Read every value below as a machine-learned estimate of what the stated method would give, not as a calculation or measurement. Some random noise has been added.

With ML-HSE06, the association energy (energy released on pairing, with all species neutral) for interstitial Mo immediately neighbouring one Fe atom in an interstitial position in ZnTe (F-43m) is 2.39 eV.
At the ML-HSE06 level, the association energy (energy released on pairing, with all species neutral) for GaN (P63mc) containing Re occupying one Ga site and one F atom in an interstitial position as nearest neighbours is about 2.5 eV.
For a pair of adjacent defects in crystalline InGaZnO4, with Ga and Zn ordered in rows comprising an interstitial Al atom and Re substituting for Zn, the pair stabilization energy (energy saved by combining two neutral defects into a neutral complex) expected from ML-HSE06 is -0.71 eV.
For the F interstitial next to one Ta atom in place of a host W atom in bulk 2H-WSe2, we find the ML-HSE06 association energy (energy released on pairing, with all species neutral) to be 0.7 eV.
In the ML-HSE06 description of the first-neighbour pair formed by a single Hf atom replacing Zn and Sb at a site normally held by O in wurtzite ZnO, the pair binding strength (energy by which the neutral pair lies below its separate neutral constituents) is 0.9 eV.
Within the ML-HSE06 approximation, the binding energy (separated minus paired, all defects neutral) for an extra Pt atom between lattice sites with S at a site normally held by O as its nearest neighbour in ZnO (P63mc) takes the value 0.5 eV.
